Values estimated by a neural network for materials that may not exist

Compound  Space group  Functional  Result
SnPt₇  Fm3̄m, no. 225  ML-DFT (r2SCAN)  solar absorptivity of the opaque material 30.4 %
Zr2PdAl3  P63/mmc  ML-DFT (r2SCAN)  CIELAB lightness L* 77.1